Ca3Cu2Zn2P4 in P-3m1, P vacancy / ML-DFT-HSE06 (remark: further charges may be stable) / acceptor ionization energy (-/0): 0.4 eV
Cu2CdSiSe4 in Pmn21, N at the Se position (N_Se) / ML-r2SCAN with HSE06 band edges (remark: further charges may be stable) / acceptor ionization energy (-/0): 0.4 eV
Y2Hf2O5Se2 in I4/mmm, N at the Se position (N_Se) / ML-r2SCAN with HSE06 band edges (remark: further charges may be stable) / acceptor ionization energy (-/0): 0.6 eV
Zn2SnSiAs4 in I-4, Ag on Zn's site / ML-DFT-HSE06 (remark: further charges may be stable) / acceptor ionization energy (-/0): 0.1 eV
Cs2GeS3 in P-1, Pb at the Cs position (Pb_Cs) / ML-r2SCAN+rVV10 with HSE06 band edges (remark: further charges may be stable) / acceptor ionization energy (-/0): 2.4 eV
Ag8SiS6 in Pna21, S on Si's site / ML-r2SCAN+rVV10 with HSE06 band edges (remark: further charges may be stable) / acceptor ionization energy (-/0): 1.2 eV
ordered Mg0.2Zn0.8O in P3m1, C at the O position (C_O) / ML-r2SCAN with HSE06 band edges (remark: further charges may be stable) / acceptor ionization energy (-/0): 2.3 eV
Ca2V2O7 in C2/m, Si at the vanadium position (Si_V) / ML-r2SCAN with HSE06 band edges (remark: further charges may be stable) / acceptor ionization energy (-/0): 1.6 eV
CaMg(PO4)F in C2/c, vacant P site (Va_P) / ML-DFT-HSE06 (remark: further charges may be stable) / acceptor ionization energy (-/0): 3.3 eV
Bi2Si3O9 in P63/m, Ni on Bi's site / ML-DFT-HSE06 (remark: further charges may be stable) / acceptor ionization energy (-/0): 0.8 eV
C6H3Br2ONa in P21/c, O vacancy / ML-r2SCAN+rVV10 with HSE06 band edges (remark: further charges may be stable) / acceptor ionization energy (-/0): 3.7 eV
ZrSnO3 in P21/m, vacant O site (Va_O) / ML-DFT-HSE06 (remark: further charges may be stable) / acceptor ionization energy (-/0): 2.4 eV
CoInO3 in Cmcm, vacant In site (Va_In) / ML-DD-RSH-CAM (remark: further charges may be stable) / acceptor ionization energy (-/0): 1.8 eV
AsRhS in P213, N at the S position (N_S) / ML-DFT-HSE06 (remark: further charges may be stable) / acceptor ionization energy (-/0): 0.4 eV
BaSb2O6 in P-31m, K on Ba's site / ML-DD-RSH-CAM (remark: further charges may be stable) / acceptor ionization energy (-/0): 2.4 eV
LaSeF in P63/mmc, V on La's site / ML-DFT-HSE06 (remark: further charges may be stable) / acceptor ionization energy (-/0): 1.2 eV